Within ML-r²SCAN, a (0 1 0) slab of As2Ru in Pnnm, #58 is found to have a position of filled surface states above the valence band edge of 0.353 eV.
A (0 0 1) slab of AsLa3Se3 in Pnma, #62 was studied in ML-r²SCAN, where its position of filled surface states above the valence band edge equals 0.168 eV.
A (10-10) slab of MgO9Ra3Sb2 in P63/mmc, #194 was studied in ML-r²SCAN, where its position of filled surface states above the valence band edge equals 0.285 eV.
Within ML-r2SCAN+rVV10, the (100) surface of RaSe3 in P-421m is found to have a position of filled surface states above the valence band edge of 0.265 eV.
A (1 0 0) slab of spinel Co2MgO4 was studied in ML-r²SCAN, where its position of filled surface states above the valence band edge equals 0.83 eV.
Within ML-r2SCAN+rVV10, the (110) surface of K3GdP2S8 in C2/c is found to have a position of filled surface states above the valence band edge of 0.492 eV.
A (0 1 0) slab of CdCu3O4 in Pmn21, #31 was studied in ML-r²SCAN, where its position of filled surface states above the valence band edge equals 0.172 eV.
Within ML-r²SCAN, a (1 0 1) slab of gamma-Ca2GeO4 is found to have a position of filled surface states above the valence band edge of 0.430 eV.
A (10-10) slab of CaF6Zn2 in P-31m, #162 was studied in ML-r²SCAN, where its position of filled surface states above the valence band edge equals 0.317 eV.
Within ML-r2SCAN+rVV10, a (1 1 -3) slab of CH8N10 in P-1, #2 is found to have a position of filled surface states above the valence band edge of 0.220 eV.
A (1 0 0) slab of Br3CaCs in Pnma, #62 was studied in ML-r2SCAN+rVV10, where its position of filled surface states above the valence band edge equals 0.533 eV.
Within ML-r²SCAN, a (1 1 0) slab of Ge2OSe6Sr2Zn in P-421m, #113 is found to have a position of filled surface states above the valence band edge of 0.57 eV.
Within ML-r²SCAN, a (0 1 0) slab of Lu8O11 in P-1, #2 is found to have a position of filled surface states above the valence band edge of 0.224 eV.
A (0 0 1) slab of Cl3MgRb in Pnma, #62 was studied in ML-r2SCAN+rVV10, where its position of filled surface states above the valence band edge equals 0.362 eV.
Within ML-r2SCAN+U, a (1 0 0) slab of NbO4Sc in C2/m, #12 is found to have a position of filled surface states above the valence band edge of 0.60 eV.
Within ML-r2SCAN+U, a (1 3 1) slab of O4Sc3V in Cmmm, #65 is found to have a position of filled surface states above the valence band edge of 0.188 eV.
Within ML-r²SCAN, a (1 1 0) slab of MgRuSe4 in Pna21, #33 is found to have a position of filled surface states above the valence band edge of 0.198 eV.
Within ML-r²SCAN, a (1 1 0) slab of MoN3Sc in C2/c, #15 is found to have a position of filled surface states above the valence band edge of 0.365 eV.
Within ML-r²SCAN, a (0 0 1) slab of AgAlS4Zn2 in I-42m, #121 is found to have a position of filled surface states above the valence band edge of 0.262 eV.
A (0 1 1) slab of BiO11Ru4Zr in Pmmn, #59 was studied in ML-r2SCAN+U, where its position of filled surface states above the valence band edge equals 0.179 eV.
Within ML-r²SCAN, a (3 1 -1) slab of O7SrY4 in C2/c, #15 is found to have a position of filled surface states above the valence band edge of 0.328 eV.
Within ML-r²SCAN, a (1 0 0) slab of CuHo3O7Si in Amm2, #38 is found to have a position of filled surface states above the valence band edge of 0.275 eV.
The (11-20) surface of Y6WO12 in R-3 was studied in ML-r²SCAN, where its position of filled surface states above the valence band edge equals 0.227 eV.
Within ML-r2SCAN+rVV10, the (101) surface of K2MgF4 in Pnma is found to have a position of filled surface states above the valence band edge of 0.67 eV.
Within ML-r²SCAN, a (1 0 -1) slab of AcAlN2 in P-1, #2 is found to have a position of filled surface states above the valence band edge of 0.177 eV.
A (1 0 2) slab of BN2O5PrZn in P4/nmm, #129 was studied in ML-r²SCAN, where its position of filled surface states above the valence band edge equals 0.414 eV.
A (1 1 1) slab of HfO6Y2Zn in P21/c, #14 was studied in ML-r²SCAN, where its position of filled surface states above the valence band edge equals 0.285 eV.
Within ML-r²SCAN, a (01-12) slab of CN2Si in R-3m, #166 is found to have a position of filled surface states above the valence band edge of 0.226 eV.
Within ML-r²SCAN, a (12-30) slab of ORa in P63/m, #176 is found to have a position of filled surface states above the valence band edge of 0.166 eV.
Within ML-r2SCAN+rVV10, a (0001) slab of KSmTe2 in R-3m, #166 is found to have a position of filled surface states above the valence band edge of 0.134 eV.
Within ML-r²SCAN, the (100) surface of NaZrF5 in Fm-3m is found to have a position of filled surface states above the valence band edge of 0.213 eV.
Within ML-r²SCAN, a (0 1 0) slab of MgO6Y2Zr in P21/c, #14 is found to have a position of filled surface states above the valence band edge of 0.66 eV.